Predictions of a model fitted to DFT for real and hypothetical materials

When Ba9Tl10Co6Bi8Sb6 (space group C2/m) is calculated with ML-r2SCAN+rVV10, the bulk modulus B0 is 40.4 GPa. We ran ML-r2SCAN+rVV10 on C2H12F6N2Mn (space group Pnnm) and found that its bulk modulus B0 is 30.5 GPa. When LuSc2N2 (space group P-3m1) is calculated with ML-r2SCAN+rVV10, the bulk modulus B0 is 129 GPa. We ran ML-DFT-r2SCAN on Ru2HfY (space group Fm-3m) and found that its bulk modulus B0 is 163 GPa. We ran ML-DFT-r2SCAN on ScMgSi (space group I4/mmm) and found that its bulk modulus B0 is 74 GPa. When AlMg2SbS2 (space group P-1) is calculated with ML-r2SCAN+rVV10, the bulk modulus B0 is 51.1 GPa. When AlCu9Sr2 (space group Cmmm) is calculated with ML-DFT-r2SCAN, the bulk modulus B0 is 88 GPa. We ran ML-DFT-r2SCAN on Al16Ce8Pa8O47 (space group Pm) and found that its bulk modulus B0 is 190 GPa. When Ti4V3Cr4NiTe16 (space group P-3m1) is calculated with ML-DFT-PBEsol, the bulk modulus B0 is 67 GPa. When In2Ag2Ca (space group C2/m) is calculated with ML-DFT-r2SCAN, the bulk modulus B0 is 55 GPa. We ran ML-r2SCAN+rVV10 on AlB4As5 (space group I-4) and found that its bulk modulus B0 is 123 GPa. We ran ML-DFT-r2SCAN on Sc8Ti4Al3InC4 (space group P2/m) and found that its bulk modulus B0 is 103 GPa. We ran ML-DFT-r2SCAN on Au8Cu2Mg (space group C2/m) and found that its bulk modulus B0 is 142 GPa. We ran ML-r2SCAN+U on Mn8Ba8O23 (space group Cm) and found that its bulk modulus B0 is 101 GPa. When CaPb5Se6 (space group C2/m) is calculated with ML-DFT-r2SCAN, the bulk modulus B0 is 51.1 GPa. When MnTcTi2 (space group Fm-3m) is calculated with ML-DFT-r2SCAN, the bulk modulus B0 is 144 GPa. We ran ML-DFT-r2SCAN on Al2AuLa2 (space group Pmn21) and found that its bulk modulus B0 is 60 GPa. When Mg4Fe9Mo2Cd3Al10 (space group Pmmm) is calculated with ML-r2SCAN+rVV10, the bulk modulus B0 is 96 GPa. We ran ML-r2SCAN+U on BeBi2O4 (space group P-421c) and found that its bulk modulus B0 is 64 GPa. When Zr3Bi4O12 (space group P-1) is calculated with ML-DFT-r2SCAN, the bulk modulus B0 is 100 GPa. When Ag15Ge2Pd18RuAu3 (space group P2) is calculated with ML-DFT-r2SCAN, the bulk modulus B0 is 144 GPa. When Th4Co17Ir3 (space group P-43m) is calculated with ML-DFT-r2SCAN, the bulk modulus B0 is 165 GPa. We ran ML-DFT-r2SCAN on Al2Cu2Ca (space group P4/nmm) and found that its bulk modulus B0 is 77 GPa. When Sr2SeMg9 (space group R-3m) is calculated with ML-DFT-r2SCAN, the bulk modulus B0 is 33.8 GPa. We ran ML-DFT-r2SCAN on Ba8GePRu3Rh3 (space group I-4) and found that its bulk modulus B0 is 39.2 GPa. We ran ML-r2SCAN+D4 on InTeCl (space group P3m1) and found that its bulk modulus B0 is 18.8 GPa. We ran ML-r2SCAN+rVV10 on BiLaSe (space group P63) and found that its bulk modulus B0 is 60 GPa. We ran ML-r2SCAN+U on MnMgP2O7 (space group P-1) and found that its bulk modulus B0 is 103 GPa. When ScPa (space group P4/mmm) is calculated with ML-r2SCAN+rVV10, the bulk modulus B0 is 74 GPa. We ran ML-DFT-r2SCAN on BiRu6Y12 (space group Im-3) and found that its bulk modulus B0 is 68 GPa. When AlVNiGe (space group I4/m) is calculated with ML-DFT-r2SCAN, the bulk modulus B0 is 146 GPa. We ran ML-DFT-r2SCAN on Mo4GeC3 (space group P63/mmc) and found that its bulk modulus B0 is 275 GPa.